Learned estimates of DFT results for real and hypothetical materials

Ti3ZrO8 [I-42m] was studied in ML-r2SCAN, quasi-harmonic to first order, where its mean linear thermal expansion at 300 K by r2SCAN equals 9.5 10⁻⁶/K.

Within ML-r2SCAN+rVV10, the (10-10) Ca surface [P6$_3$/mmc, #194] is found to have a surface energy of 0.57 J/m2.

Within ML-r2SCAN+rVV10, the (012) surface plane of Zr$_2$GaP (zirconium gallium phosphide) [Pmmm, #47] is found to have a work function of 4.07 eV.

F$_{O}$ in LuTaO$_4$ (lutetium tantalum oxide) [I4$_1$/a, #88] was studied in ML-r2SCAN with HSE06 band edges (remark: further charges may be stable), where its transition level above valence band (+1/0) equals 4.70 eV.

amorphous Zr82Ca14Al4 oxide was studied in ML-r2SCAN with HSE06's shift (remark: a learned potential made the glass; this method failed a lab check), where its estimated Tauc gap equals 5.19 eV.

Within ML-r2SCAN with HSE06 band edges, Ni3Si on GaN(0001) (remark: this method failed a lab check) is found to have an electron barrier of 1.43 eV.

SrMg7Bi4As4O24 [R3] was studied in ML-r²SCAN, where its electronic permittivity equals 4.19.

Within ML-r2SCAN with HSE06 band edges, Ba$_{Ca}$ in Ca$_3$O$_{12}$Te$_2$Zn$_3$ [Ia-3d, #230] (in the growth regime where the defect forms most readily) (remark: further charges may be stable) is found to have a formation energy with Fermi level in mid gap of 0.63 eV.